{"formula": "BaTa6O16", "sg": "No. 8", "xc": "ML-r2SCAN+U and HSE06", "integrated IR intensity (strongest peak) [km/mol]": 4289}
{"formula": "Te4O9(0001)/lithium oxide (111) heterostructure, fit 2", "xc": "ML-r2SCAN+rVV10 with HSE06 band edges", "Ec(Te4O9) - Ec(Li2O) [eV]": -4.72}
{"formula": "aluminum carbide (0001) with an aluminum(110) overlayer", "xc": "ML-r2SCAN+rVV10 with HSE06 band edges", "remark": "this method failed a lab check", "Schottky barrier to the valence band [eV]": 1.47}
{"formula": "RbTiO(AsO4)", "sg": "No. 33", "xc": "ML-r2SCAN with spin–orbit coupling", "spin-orbit-induced spin splitting in the valence band [meV]": 0.02}
{"formula": "Pt2Rh2Sb", "sg": "I4/mmm", "xc": "ML-r²SCAN", "product of electrical resistivity ρ and carrier mean free path λ [×10⁻¹⁶ Ω m²]": 9.0}
{"formula": "Ba2Ag3RuO6", "sg": "No. 12", "xc": "ML-r²SCAN", "splitting between the lowest CB and the next like-spin CB [eV]": 0.08}
{"formula": "GdCu4Ag", "sg": "No. 216", "xc": "ML-r²SCAN", "phonon free energy Fph(600 K) [meV atom⁻¹]": -182}
{"formula": "KAlSe2", "sg": "No. 140", "xc": "ML-r2SCAN+rVV10", "largest phonon frequency in the Brillouin zone [cm⁻¹]": 431}
{"formula": "BaCaAl28Ni7Ru35", "sg": "R3m", "xc": "ML-r²SCAN", "reflectivity at 450 nm [%]": 48.2}
{"formula": "Al3Zn4Si4", "sg": "No. 71", "xc": "ML-r²SCAN", "cohesive energy [eV per atom]": 3.01}
{"formula": "Ca6Hf3Al9Co2Rh4", "sg": "No. 189", "xc": "ML-r²SCAN", "logarithmic derivative of the magnetic moment with respect to volume": 5.59}
{"formula": "Ba2CoUO6", "sg": "No. 225", "xc": "ML-r2SCAN+U shifted to the HSE06 gap", "n(0)": 2.12}